Estimated by a model fitted to DFT

VTc(110) on Ag5SbS4(110) by ML-predicted r²SCAN+rVV10 (remark: this method failed a lab check: work of separation) => W_sep 2.64 J/m²
NiAl(110) in contact with TaN-ended ε-TaN-structured TaN(0001) by ML-predicted r²SCAN+rVV10 (remark: this method has passed no lab check, and failed one on pairs that react) => W_sep 2.24 J/m²
YNi2(100) on Ir(110) by ML-predicted r²SCAN+rVV10 => W_sep 4.64 J/m²
Cu(100) on MgAl2O4(100) by ML-predicted r²SCAN+rVV10 (remark: this method failed a lab check: work of separation) => W_sep 1.4 J/m²
KHgF3(100) on cubic GeTe(100) by ML-predicted r²SCAN+rVV10 => W_sep 1.55 J/m²
Fm-3m TiC(100) on I-42d CuAlSe2(110) by ML-predicted r²SCAN+rVV10 (remark: this method failed a lab check: work of separation) => W_sep 0.94 J/m²
CuAl(001) on LaSe(100) by ML-predicted r²SCAN+rVV10 => W_sep 1.64 J/m²
MgF2(100) on La2Si2O7(001) by ML-predicted r²SCAN+rVV10 => W_sep 0.9 J/m²
CuAl(11-2) on SrCN2(11-20) by ML-predicted r²SCAN+rVV10 (remark: this method failed a lab check: work of separation) => W_sep 1.08 J/m²
Fm-3m Ni(111) on Pnma PtSi(011) by ML-predicted r²SCAN+rVV10 => W_sep 3.46 J/m²
HfGe2(010) on Ca3Ti2O7(100) by ML-predicted r²SCAN+rVV10 (remark: this method failed a lab check: work of separation) => W_sep 2.35 J/m²
BaZrN2(001) on InBr(010) by ML-predicted r²SCAN+rVV10 => W_sep 0.49 J/m²
P-62m Pd2Si(0001) on Fd-3m C(111) by ML-predicted r²SCAN+rVV10 (remark: this method failed a lab check: work of separation) => W_sep 4.08 J/m²
IrGe4(10-11) on LaGa2(10-12) by ML-predicted r²SCAN+rVV10 => W_sep 2.13 J/m²
Ge(110) on BaO(100) by ML-predicted r²SCAN+rVV10 => W_sep 0.75 J/m²
Ru(10-11) on ZrSi(010) by ML-predicted r²SCAN+rVV10 => W_sep 4.71 J/m²
Pm-3m Ti3InN(111) on Fm-3m Ba2MgWO6(111) by ML-predicted r²SCAN+rVV10 (remark: this method failed a lab check: work of separation) => W_sep 1.75 J/m²
Ta2C(0001) on TiB2(10-11) by ML-predicted r²SCAN+rVV10 => W_sep 5.01 J/m²
CdAs2(110) on CuAlTe2(110) by ML-predicted r²SCAN+rVV10 => W_sep 0.62 J/m²
Rh(111) on Zr3Al3C5(0001) by ML-predicted r²SCAN+rVV10 => W_sep 4.2 J/m²
Sb(0001) on Bi2O2S(110) by ML-predicted r²SCAN+rVV10 (remark: this method failed a lab check: work of separation) => W_sep 0.29 J/m²
LaH2(111) on Ho(0001) by ML-predicted r²SCAN+rVV10 => W_sep 1.78 J/m²
CuSe2(010) on CdP2(110) by ML-predicted r²SCAN+rVV10 (remark: this method failed a lab check: work of separation) => W_sep 0.62 J/m²
CuAl(001) on SrHfO3(010) by ML-predicted r²SCAN+rVV10 (remark: this method failed a lab check: work of separation) => W_sep 1.8 J/m²